Machine-learning estimates, not calculations

Formula & Theory & Remark & Work of separation [J/m²] \\
\hline
tetragonal TiH₂(101)/α-BaCu₂Se₂(100) & estimated r2SCAN+rVV10 & this method failed a lab check: work of separation & 1.3 \\
H-phase Ti₂AlN(0001)/hexagonal SrPd₅(10-10) & estimated r2SCAN+rVV10 & - & 5 \\
hexagonal Hf₅Ge₃(0001)/hexagonal Sc₅Si₃(0001) & estimated r2SCAN+rVV10 & - & 3.5 \\
P42/mnm V8N(110) on Imm2 Cu2SnTe3(010) & estimated r2SCAN+rVV10 & - & 2.9 \\
cubic ScPt₃(110)/cubic GaP(100) & estimated r2SCAN+rVV10 & this method failed a lab check: work of separation & 3.6 \\
fcc Cu(100)/rhombohedral NaHoS₂(10-14) & estimated r2SCAN+rVV10 & this method failed a lab check: work of separation & 1.2 \\
tetragonal Nb₃Si₂(110)/orthorhombic Ag₂GeO₃(001) & estimated r2SCAN+rVV10 & this method failed a lab check: work of separation & 3.3 \\
hexagonal Hf₅Al₃N(0001)/tetragonal Y₂BiO₂(101) & estimated r2SCAN+rVV10 & - & 2.5 \\
CsCl-type YbPd(111)/cubic LaPt₂(111) & estimated r2SCAN+rVV10 & - & 2.8 \\
cubic HoTe(100)/ε-Cu₁₅Si₄(100) & estimated r2SCAN+rVV10 & - & 1.8 \\
F-43m CdS(111)A on R-3m RbHoSe2(0001) & estimated r2SCAN+rVV10 & - & 0.3 \\
tetragonal SnO₂(110)/cubic CdF₂(111) & estimated r2SCAN+rVV10 & - & 1.4 \\
F-43m GaAs(111)B on Fm-3m K2O(111) & estimated r2SCAN+rVV10 & - & 1.4 \\
rhombohedral Bi(0001)/B35 CoSn(0001) & estimated r2SCAN+rVV10 & - & 1.4 \\
film of Ir(001) on TaN(11−20) (ε-TaN structure) & estimated r2SCAN+rVV10 & this method has passed no lab check, and failed one on pairs that react & 3 \\
rhombohedral MoB₂(10-14)/hexagonal NbB₂(0001) & estimated r2SCAN+rVV10 & - & 5 \\
B2 NdCd(100)/tetragonal MoO₂(001) & estimated r2SCAN+rVV10 & - & 3.4 \\
tetragonal Sn(110)/trigonal HfTe₂(0001) & estimated r2SCAN+rVV10 & - & 0.4 \\
full-Heusler Co₂FeAl(111)/cubic CaS(100) & estimated r2SCAN+rVV10 & this method failed a lab check: work of separation & 1 \\
film of RuAl(110) on YF₃(010) (β-YF3 type) & estimated r2SCAN+rVV10 & this method failed a lab check: a work of adhesion's change between two substrates & 0.4 \\
cubic ZrRu(100)/α-Ta(110) & estimated r2SCAN+rVV10 & - & 5.4 \\
film of Ir(001) on Ca-terminated CaTiO₃(010) (orthorhombic perovskite type) & estimated r2SCAN+rVV10 & this method failed a lab check: a work of adhesion's change between two substrates & 1.8 \\
Pb(001) on Ti-ended Ti2AlN(0001) (211 MAX structure) & estimated r2SCAN+rVV10 & this method has passed no lab check, and failed one on pairs that react & 2.6 \\
cubic SrZrO₃(110)/hexagonal WSe₂(0001) & estimated r2SCAN+rVV10 & - & 0.4 \\
film of Ca(001) on Y₂SiO₅(001) (X2 oxyorthosilicate type) & estimated r2SCAN+rVV10 & this method failed a lab check: a work of adhesion's change between two substrates & 1.3 \\
orthorhombic CuSbS₂(001)/orthorhombic RuGa₂(010) & estimated r2SCAN+rVV10 & - & 1.4 \\
rhombohedral Al₂O₃(01-12)/tetragonal BaAu₂O₄(110) & estimated r2SCAN+rVV10 & - & 1.3 \\
cubic LaAlO₃(110)/orthorhombic CaTiO₃(100) & estimated r2SCAN+rVV10 & - & 3.3 \\
cubic LaCd(100)/tetragonal Cr₅B₃(101) & estimated r2SCAN+rVV10 & - & 3.4 \\
Pm-3m FeNi3(111) on P4/mbm Nb3B2(110) & estimated r2SCAN+rVV10 & - & 4.6 \\
Fm-3m Ir(110) on R-3m MgAl2Se4(0001) & estimated r2SCAN+rVV10 & this method failed a lab check: work of separation & 1.1 \\
P42/mnm MgTa2O6(100) on Fm-3m NaBr(100) & estimated r2SCAN+rVV10 & - & 0.3 \\